R-3c Fe2O3(01-12) on F-43m BeTe(100)
functional: ML-r2SCAN+rVV10
shortest distance across: 1.5 Å